The numbers that follow are not calculations or measurements: all are machine-learned estimates of what the specified method would give. Some random noise has been added.

The dopant segregation energy (best interface site relative to the semiconductor interior, negative if the interface is preferred) for substitutional antimony on the Si site at the interface of YPt2 on Si (100) (remark: an idealized interface), according to surrogate DFT-r2SCAN, is -1.1 eV.
As for an As-on-Si substitution paired with an interstitial Co atom in zinc blende Si0.5Ge0.5 (ordered alloy phase), the binding energy (energy cost of separating the pair) for neutral defects with surrogate DFT-HSE06 comes out at about 0.4 eV.
Entry for Fe substituting for Si complexed with Mn substituting for Si in zinc-blende SiGe (ordered alloy): surrogate DFT-HSE06 E$_{bind}$ (isolated defects minus complex) for neutral pair from neutral constituents = 0.4 eV.
Surrogate DFT-HSE06 predicts the interstitial trapping energy for a dopant-vacancy complex of composition Al4V in diamond-cubic Ge (Fd-3m) after capturing interstitial niobium (remark: all defects neutral) to be 2.06 eV.
In the surrogate r2SCAN+rVV10 description of Cu (111) deposited over an amount of zirconium equivalent to 0.31 ML on corundum-type Al2O3 (0001) (remark: this method failed a lab check: a work of adhesion's change between two substrates), the relaxed adhesion energy (work per area to split the interface, minimized over which surface keeps the impurity) is 2.8 J m-2.
[surrogate DFT-r2SCAN] The segregation energy (minimum dopant energy over interface sites minus its energy within the semiconductor) for an extra palladium atom between lattice sites at the interface of Hf4CuSi4 (relaxed from COD 7213544) on Si (110) (remark: an idealized interface) is -2.26 eV.
Modelling Ag (111)/OsO2 (101) with a sheet density of 1.2e15 hydrogen atoms per cm² between film and substrate (remark: this method has passed no lab check, and failed one on pairs that react) with surrogate r2SCAN+rVV10, one finds that the relaxed separation work (lower of the values for leaving the impurity on the film or on the substrate) is about 0.74 J m-2.
We report the surrogate r2SCAN+rVV10 relaxed work of separation for the In (101)/tetragonal zirconia-type HfO2 (001) junction incorporating a sheet density of 8.6e14 hydrogen atoms per cm² (remark: this method failed a lab check: a work of adhesion's change between two substrates) as 0.6 J m-2.
If surrogate DFT-r2SCAN is used for the a-La2O3/Si (100) heterointerface hosting an interstitial sulfur atom (remark: an idealized interface; a learned potential made the glass), the resulting interface segregation energy (referenced to the dopant inside the semiconductor, negative if the best interface site attracts it) is -2.75 eV.
